amorphous (La₂O₃)₀.₅₄(Sc₂O₃)₀.₄₆ | ML-r²SCAN (remark: a learned potential made the glass) | static dielectric constant ε0: 24
amorphous Al₀.₆₅Si₀.₃₅O₁.₄₈₂N₀.₁₂₉ | ML-r²SCAN (remark: a learned potential made the glass) | static dielectric constant ε0: 7.2
amorphous Sb21Ge79 | ML-r²SCAN (remark: a learned potential made the glass) | static dielectric constant ε0: 27
amorphous Sn79In12Hf9 oxide | ML-r²SCAN (remark: a learned potential made the glass) | static dielectric constant ε0: 15
amorphous (SiO₂)₀.₇₁(Nb₂O₅)₀.₁₂₉(Al₂O₃)₀.₁₀₃(La₂O₃)₀.₀₅₈ | ML-r²SCAN (remark: a learned potential made the glass) | static dielectric constant ε0: 8
amorphous (TiO₂)₀.₅₃(TeO₂)₀.₃(WO₃)₀.₁₇ | ML-r²SCAN (remark: a learned potential made the glass) | static dielectric constant ε0: 24
amorphous P₁₉Te₈₁ | ML-r²SCAN (remark: a learned potential made the glass) | static dielectric constant ε0: 36
amorphous Hf43Sr30Mg17Al10 oxide | ML-r²SCAN (remark: a learned potential made the glass) | static dielectric constant ε0: 14
amorphous Si₀.₈₆B₀.₁₄O₀.₂₀₃N₁.₁₅₁ | ML-r²SCAN (remark: a learned potential made the glass) | static dielectric constant ε0: 8
amorphous Ge68Y28Al4 oxynitride with 40% N | ML-r²SCAN (remark: a learned potential made the glass) | static dielectric constant ε0: 13
amorphous Ga35Ge8S32Se25 | ML-r²SCAN (remark: a learned potential made the glass) | static dielectric constant ε0: 11
amorphous Ga72Mg28 oxide | ML-r²SCAN (remark: a learned potential made the glass) | static dielectric constant ε0: 11
amorphous Ge45Zr26Nb20Si9 oxide | ML-r²SCAN (remark: a learned potential made the glass) | static dielectric constant ε0: 11
amorphous (SiO₂)₀.₃₃₂(TiO₂)₀.₃₁(SnO₂)₀.₂₈₉(In₂O₃)₀.₀₇ | ML-r²SCAN (remark: a learned potential made the glass) | static dielectric constant ε0: 12
amorphous Si₀.₉₅Al₀.₀₅O₁.₈₃N₀.₀₉₆ | ML-r²SCAN (remark: a learned potential made the glass) | static dielectric constant ε0: 4.1
amorphous Al67Ti25Si8 oxide | ML-r²SCAN (remark: a learned potential made the glass) | static dielectric constant ε0: 12
amorphous Al₀.₅₈Zn₀.₄₂O₀.₈₇₅N₀.₂₇₆ | ML-r²SCAN (remark: a learned potential made the glass) | static dielectric constant ε0: 10
amorphous (SiO₂)₀.₈₉₅(P₂O₅)₀.₀₅₅(La₂O₃)₀.₀₅ | ML-r²SCAN (remark: a learned potential made the glass) | static dielectric constant ε0: 5.1
amorphous (Ga₂O₃)₀.₄₄₉(GeO₂)₀.₅₅₁ | ML-r²SCAN (remark: a learned potential made the glass) | static dielectric constant ε0: 10
amorphous (Al₂O₃)₀.₇₀₉(SiO₂)₀.₂₉₁ | ML-r²SCAN (remark: a learned potential made the glass) | static dielectric constant ε0: 8
amorphous Zr81Ti10Sr9 oxide | ML-r²SCAN (remark: a learned potential made the glass) | static dielectric constant ε0: 23
amorphous (ZrO₂)₀.₅₆₂(Y₂O₃)₀.₁₇₅(BaO)₀.₁₈₇(Al₂O₃)₀.₀₇₅ | ML-r²SCAN (remark: a learned potential made the glass) | static dielectric constant ε0: 18
amorphous In64Zn29Ga7 oxide | ML-r²SCAN (remark: a learned potential made the glass) | static dielectric constant ε0: 15
amorphous Al₀.₈₈Na₀.₁₂O₁.₂₇₉N₀.₀₆₇ | ML-r²SCAN (remark: a learned potential made the glass) | static dielectric constant ε0: 8